Properties predicted by machine learning for known or invented materials:

With ML-r2SCAN+rVV10, we obtain for Y6SbP5 (space group C2/m) an elastic constant (C33) of 149 GPa.

With ML-HSE06, we obtain for LiH2 (space group Cm) a predicted band gap with spin-orbit coupling of 4.38 eV.

With ML-r2SCAN, we obtain for Y3Mg2ZnBi6 (space group R3) a permittivity at 633 nm (ε2) of 17.7.

With ML-r2SCAN, we obtain for Ba5NiGe (space group C2/c) a resistivity times mean free path along worst axis of 130 ×10⁻¹⁶ Ω m².

With ML-r2SCAN+U shifted to the HSE06 gap, we obtain for W2Sn2Ga3YO16 (space group P2/m) a direct absorption at 589 nm of 0.0 per μm.

With ML-HSEsol, we obtain for NbRh23Sb8S48 (space group Pm) a volume of 17.8 Å³ per atom.

Calculations on Sn5Ti2YSr2 (space group C2221) with ML-r2SCAN yield a reflectance (650 nm) of 50.0 %.

With ML-r2SCAN, we obtain for GaNi2Hf2 (space group Immm) a daylight through a 10 nm film of 27.5 %.

With ML-r2SCAN, we obtain for SGe2 (space group Fmmm) a mean phonon frequency of 172 cm-1.

Calculations on a calcium interstitial defect in germanium monophosphide (GeP) (space group C2/m) with ML-r2SCAN+rVV10, against HSE06's band edges yield a defect's deepest level, from the nearer band edge of 0.354 eV.

With ML-r2SCAN+rVV10, we obtain for AlGeTe (space group P-3m1) a volume of 28.2 Å³ per atom.

Calculations on Cd6Mn2TeSe3Cl8 (space group R-3m) with ML-r2SCAN+rVV10 yield a distance to the next valence band of its spin of 0.022 eV.

With ML-r2SCAN, we obtain for HgRb2O2 (space group Aem2) a density of 5.56 g/cm³.

With ML-r2SCAN, we obtain for ThLaY2 (space group R3m) an interband ε2 (5 eV) of 3.81.

With ML-r2SCAN with HSE06 band edges, we obtain for a mercury monovacancy in ordered Zn0.75Hg0.25S (space group I-42m) (at the defect's most favorable μ limit) (remark: further charges may be stable) a formation energy with Fermi level at valence band top (charge 0) of 2.43 eV.

With ML-r2SCAN, we obtain for Ni16Mn6As7 (space group I4/mmm) a cohesive energy of 4.23 eV/atom.

Calculations on BiRuY2C (space group P4/mmm) with ML-r2SCAN yield a formation energy with spin-orbit coupling of -0.57 eV/atom.

With ML-r2SCAN, we obtain for ZnMg2F8 (space group P-1) a mean sound speed of 3.22 km/s.

Calculations on Pd6Ca2P3 (space group P-62m) with ML-r2SCAN yield an absorption of a small sphere in water (400 to 700 nm) of 17.6 μm²/μm³.

Calculations on CuRh2MgSr (space group I-4m2) with ML-r2SCAN yield a hydrostatic bulk modulus of 86 GPa.

With ML-r2SCAN, we obtain for ZnCa2SeS2 (space group Cmc21) a transverse sound speed of 2.51 km/s.

Calculations on Ga3Zn3La14Ge10 (space group Pmm2) with ML-r2SCAN yield a universal anisotropy index of 0.31.

With ML-r2SCAN+rVV10, we obtain for CaCs2Ge2S4 (space group C2/m) a predicted least direct gap with spin-orbit coupling of 1.26 eV.

With ML-r2SCAN, we obtain for Tl2GeTe3O12 (space group R-3m) an elastic constant (C12) of 64 GPa.